Neural-network predictions for materials that may not exist.

Calculations on amorphous MgO-PbO-Ta$_{2}$O$_{5}$-Al$_{2}$O$_{3}$ (34.2 mol% PbO, 3.7 mol% Ta$_{2}$O$_{5}$ and 3.2 mol% Al$_{2}$O$_{3}$, balance MgO) with ML-r2SCAN with HSE06's shift (remark: a learned potential made the glass; this method failed a lab check) yield a predicted Tauc bandgap E$_{g}$ of 3.36 eV.

With ML-r2SCAN with HSE06's shift, we obtain for amorphous Si$_{0.8}$Al$_{0.2}$O$_{x}$N$_{y}$ (N/(N+O) = 0.08) (remark: a learned potential made the glass; this method failed a lab check) a predicted Tauc bandgap E$_{g}$ of 6.45 eV.

With ML-r2SCAN with HSE06's shift, we obtain for amorphous Ta$_{2}$O$_{5}$-Bi$_{2}$O$_{3}$-SiO$_{2}$-La$_{2}$O$_{3}$ (30.5 mol% SiO$_{2}$, 22 mol% Bi$_{2}$O$_{3}$ and 6.8 mol% La$_{2}$O$_{3}$, balance Ta$_{2}$O$_{5}$) (remark: a learned potential made the glass; this method failed a lab check) a predicted Tauc bandgap E$_{g}$ of 4.39 eV.

Calculations on amorphous Cu83Sr17 oxide with ML-r2SCAN with HSE06's shift (remark: a learned potential made the glass; this method failed a lab check) yield a predicted Tauc bandgap E$_{g}$ of 3.29 eV.

With ML-r2SCAN with HSE06's shift, we obtain for amorphous Zr38As18Se44 (remark: a learned potential made the glass; this method failed a lab check) a predicted Tauc bandgap E$_{g}$ of 2.02 eV.

Calculations on amorphous In17Sr79S4 with ML-r2SCAN with HSE06's shift (remark: a learned potential made the glass; this method failed a lab check) yield a predicted Tauc bandgap E$_{g}$ of 1.77 eV.

With ML-r2SCAN with HSE06's shift, we obtain for amorphous Ti$_{0.44}$Si$_{0.34}$Zr$_{0.22}$O$_{2}$ (remark: a learned potential made the glass; this method failed a lab check) a predicted Tauc bandgap E$_{g}$ of 4.38 eV.

With ML-r2SCAN with HSE06's shift, we obtain for amorphous As$_{43}$Sb$_{25}$Te$_{32}$ (remark: a learned potential made the glass; this method failed a lab check) a predicted Tauc bandgap E$_{g}$ of 0.52 eV.

With ML-r2SCAN with HSE06's shift, we obtain for amorphous Pd40N38Zr22 oxide (remark: a learned potential made the glass; this method failed a lab check) a predicted Tauc bandgap E$_{g}$ of 3.55 eV.

With ML-r2SCAN with HSE06's shift, we obtain for amorphous TiO$_{2}$-Nb$_{2}$O$_{5}$-Y$_{2}$O$_{3}$ (24.7 mol% Nb$_{2}$O$_{5}$ and 12.3 mol% Y$_{2}$O$_{3}$, balance TiO$_{2}$) (remark: a learned potential made the glass; this method failed a lab check) a predicted Tauc bandgap E$_{g}$ of 4.17 eV.

With ML-r2SCAN with HSE06's shift, we obtain for amorphous Hf40Sr32Si17Zr11 oxide (remark: a learned potential made the glass; this method failed a lab check) a predicted Tauc bandgap E$_{g}$ of 5.58 eV.

Calculations on amorphous B36Si33Al31 oxynitride with 72% N with ML-r2SCAN with HSE06's shift (remark: a learned potential made the glass; this method failed a lab check) yield a predicted Tauc bandgap E$_{g}$ of 4.62 eV.

With ML-r2SCAN with HSE06's shift, we obtain for amorphous As$_{15}$In$_{12}$Se$_{58}$Sn$_{15}$ (remark: a learned potential made the glass; this method failed a lab check) a predicted Tauc bandgap E$_{g}$ of 1.16 eV.

With ML-r2SCAN with HSE06's shift, we obtain for amorphous Cu$_{32}$Se$_{18}$Te$_{50}$ (remark: a learned potential made the glass; this method failed a lab check) a predicted Tauc bandgap E$_{g}$ of 0.86 eV.

Calculations on amorphous Nb72Ti28 oxide with ML-r2SCAN with HSE06's shift (remark: a learned potential made the glass; this method failed a lab check) yield a predicted Tauc bandgap E$_{g}$ of 4.11 eV.

Calculations on amorphous Ta67Hf22Nb11 oxide with ML-r2SCAN with HSE06's shift (remark: a learned potential made the glass; this method failed a lab check) yield a predicted Tauc bandgap E$_{g}$ of 4.55 eV.

With ML-r2SCAN with HSE06's shift, we obtain for amorphous B$_{2}$O$_{3}$-SnO$_{2}$-TiO$_{2}$ (32.5 mol% B$_{2}$O$_{3}$ and 31.8 mol% TiO$_{2}$, balance SnO$_{2}$) (remark: a learned potential made the glass; this method failed a lab check) a predicted Tauc bandgap E$_{g}$ of 4.16 eV.

With ML-r2SCAN with HSE06's shift, we obtain for amorphous Sr64Zr36 oxide (remark: a learned potential made the glass; this method failed a lab check) a predicted Tauc bandgap E$_{g}$ of 4.90 eV.

Calculations on amorphous B57Al35Ca8 oxide with ML-r2SCAN with HSE06's shift (remark: a learned potential made the glass; this method failed a lab check) yield a predicted Tauc bandgap E$_{g}$ of 6.99 eV.

With ML-r2SCAN with HSE06's shift, we obtain for amorphous Ca40Si40Al20 oxynitride with 24% N (remark: a learned potential made the glass; this method failed a lab check) a predicted Tauc bandgap E$_{g}$ of 5.13 eV.

Calculations on amorphous SiO$_{2}$-P$_{2}$O$_{5}$-GeO$_{2}$ (20.5 mol% P$_{2}$O$_{5}$ and 14.5 mol% GeO$_{2}$, balance SiO$_{2}$) with ML-r2SCAN with HSE06's shift (remark: a learned potential made the glass; this method failed a lab check) yield a predicted Tauc bandgap E$_{g}$ of 6.16 eV.

With ML-r2SCAN with HSE06's shift, we obtain for amorphous Ge53Y47 (remark: a learned potential made the glass; this method failed a lab check) a predicted Tauc bandgap E$_{g}$ of 2.06 eV.

Calculations on amorphous Al$_{2}$O$_{3}$-ZrO$_{2}$-La$_{2}$O$_{3}$ (45 mol% ZrO$_{2}$ and 9.3 mol% La$_{2}$O$_{3}$, balance Al$_{2}$O$_{3}$) with ML-r2SCAN with HSE06's shift (remark: a learned potential made the glass; this method failed a lab check) yield a predicted Tauc bandgap E$_{g}$ of 5.58 eV.

With ML-r2SCAN with HSE06's shift, we obtain for amorphous CaO-Al$_{2}$O$_{3}$-SiO$_{2}$ (23.5 mol% Al$_{2}$O$_{3}$ and 21 mol% SiO$_{2}$, balance CaO) (remark: a learned potential made the glass; this method failed a lab check) a predicted Tauc bandgap E$_{g}$ of 5.65 eV.

With ML-r2SCAN with HSE06's shift, we obtain for amorphous SiO$_{2}$-ZrO$_{2}$-La$_{2}$O$_{3}$-HfO$_{2}$ (34.8 mol% ZrO$_{2}$, 12.4 mol% La$_{2}$O$_{3}$ and 12.4 mol% HfO$_{2}$, balance SiO$_{2}$) (remark: a learned potential made the glass; this method failed a lab check) a predicted Tauc bandgap E$_{g}$ of 5.62 eV.

Calculations on amorphous Si$_{0.68}$Zr$_{0.32}$O$_{2}$ with ML-r2SCAN with HSE06's shift (remark: a learned potential made the glass; this method failed a lab check) yield a predicted Tauc bandgap E$_{g}$ of 5.84 eV.

With ML-r2SCAN with HSE06's shift, we obtain for amorphous SrO-Al$_{2}$O$_{3}$-CaO-B$_{2}$O$_{3}$ (14.6 mol% CaO, 8.4 mol% Al$_{2}$O$_{3}$ and 3.9 mol% B$_{2}$O$_{3}$, balance SrO) (remark: a learned potential made the glass; this method failed a lab check) a predicted Tauc bandgap E$_{g}$ of 4.31 eV.

Calculations on amorphous Ti$_{0.61}$Zr$_{0.25}$Hf$_{0.14}$O$_{2}$ with ML-r2SCAN with HSE06's shift (remark: a learned potential made the glass; this method failed a lab check) yield a predicted Tauc bandgap E$_{g}$ of 4.15 eV.

With ML-r2SCAN with HSE06's shift, we obtain for amorphous Bi68Si25Cu7 oxide (remark: a learned potential made the glass; this method failed a lab check) a predicted Tauc bandgap E$_{g}$ of 3.51 eV.

With ML-r2SCAN with HSE06's shift, we obtain for amorphous Si$_{0.83}$Ca$_{0.17}$O$_{x}$N$_{y}$ (N/(N+O) = 0.62) (remark: a learned potential made the glass; this method failed a lab check) a predicted Tauc bandgap E$_{g}$ of 4.93 eV.

With ML-r2SCAN with HSE06's shift, we obtain for amorphous Bi$_{2}$O$_{3}$-TiO$_{2}$-ZrO$_{2}$ (22.4 mol% TiO$_{2}$ and 17.6 mol% ZrO$_{2}$, balance Bi$_{2}$O$_{3}$) (remark: a learned potential made the glass; this method failed a lab check) a predicted Tauc bandgap E$_{g}$ of 3.27 eV.

Calculations on amorphous Nb$_{2}$O$_{5}$-TiO$_{2}$-TeO$_{2}$ (27.3 mol% TiO$_{2}$ and 21.2 mol% TeO$_{2}$, balance Nb$_{2}$O$_{5}$) with ML-r2SCAN with HSE06's shift (remark: a learned potential made the glass; this method failed a lab check) yield a predicted Tauc bandgap E$_{g}$ of 3.94 eV.